These calculated values have been blurred a little, so none is exact.

In the case of S_As or S_P at the In0.5Al0.5As/InP(001) interface (1.43×10¹⁴ cm⁻²), the energy relative to the main interface site (in place of P, in the fourth atomic layer of InP) from approximate HSE is 0.00 eV.
Density functional theory with approximate r²SCAN puts the top of the highest hop in which the guest moves for migration of the Ta_{Zr}–V_{Zr} pair in zirconium mononitride (No. 225, rock-salt) at about 4.20 eV.
Going by approximate r2SCAN+rVV10 with HSE06 band edges, the conduction offset (film less substrate) for tetragonal Bi2OS2(001)/hexagonal Al5C3N(0001) should be -2.10 eV.
We consider the O-doped Cu Σ13(510) grain boundary (configuration 2, interstitial site 2), for which the approximate r²SCAN segregation energy per defect is about -1.18 eV.
For a Σ13(134) grain boundary in Mo with O in hole 1, we find the approximate r²SCAN segregation energy per defect to be -2.3 eV.
Note on Pd_{i} diffusion in germanium oxide (No. 152, α-quartz, q=+2): migration barrier (along [0 0 1]) with approximate HSE is about 1.15 eV.
[approximate r²SCAN] The transition level above valence band (+1/0) for the Li_{i}–Ag_{Zn} center in wurtzite zinc(II) oxide is 0.5 eV.
The approximate HSE binding energy (positive if they attract) (B_Si(-1) + v_C(+2) → B_Si–v_C(+1)) for B on Si's site next to a vacancy of C in 3C-SiC (F-43m) is about 2.50 eV.
For the Cl_{O}–Cl_{O} center in cuprite (dicopper oxide), we find the approximate HSE binding energy (positive if they attract) (between neutral defects) to be about 1.54 eV.
In approximate r²SCAN, the upper bound on the migration barrier (in all three dimensions) associated with Zr_{i} diffusion in beryllia (No. 186, wurtzite, q=+2) (remark: If the spin changes on the way, to 2 unpaired electrons, the barrier in r2SCAN could be as low as 1.98 eV) is 2.75 eV.
Approximate r²SCAN predicts the unrelaxed work of separation for a NiW gate on a-HfO2 (remark: a learned potential made the glass) to be about 2.2 J/m².
The short answer is that the approximate r2SCAN (VASP, relaxed, spin orbit: False) segregation energy from the bulk for a-Ni0.50Si0.50/Si interface model 3 with In_Si in plane 4 (site 4, 4 Si in the first shell) is 0.2 eV.
If you need the hole barrier for an orthorhombic AuSn4(010) contact to rock-salt NaI(100) (remark: this method failed a lab check: a barrier's change between two metals on one substrate), approximate r2SCAN+rVV10 with HSE06 band edges gives 2.38 eV.
This section concerns the V_{Hf}–F_{O} center in o-hafnium dioxide (No. 29) (remark: F_O–v_Hf can rearrange into a lower defect; v_Hf(-4) may not be converged; v_Hf can rearrange into a lower defect), whose binding energy (positive if they attract) (F_O(+1) + v_Hf(-4) → F_O–v_Hf(-3)) in approximate r²SCAN is 2.05 eV.
For P_{i} diffusion in silicon nitride (No. 176, β-phase, q=-1), the approximate r²SCAN upper bound on the migration barrier (in all three dimensions) is 3.17 eV.
The approximate r2SCAN+rVV10 with HSE06 band edges conduction offset (film less substrate) for orthorhombic BaTiO3(100)/monoclinic BiSe2(100) is 0.13 eV.
Turning to the Mg_{Si}–Ga_{Si} center in 4H-silicon carbide, the approximate HSE binding energy (positive if they attract) (between neutral defects) amounts to 0.20 eV.
